Estimates, from a fitted model

Columns: ML-estimated static dielectric constant; ML-estimated fundamental gap [eV]; ML-estimated Young modulus [GPa]; ML-estimated thermal conductivity [W/(cm K)]
VCuH3O5 (Pbca) = 7.5, 2.67, 61, 0.021
C10Na14ON10Cl2 = 5.8, 4.83, 28, 0.018
Rb3Sc0.98Y0.02O6H6 = 8.2, 5.35, 36, 0.012
ScSbO3 = 12.2, 3.60, 80, 0.041
Co1.37V0.63O3 = 10.1, 2.03, 130, 0.033
Ba2InTa0.02Nb0.98Mo0.02O6.06 = 30.9, 3.54, 210, 0.037
CeGdO3 = 23.3, 2.88, 160, 0.026
Mg2InCuSe4 = 8.6, 1.82, 50, 0.026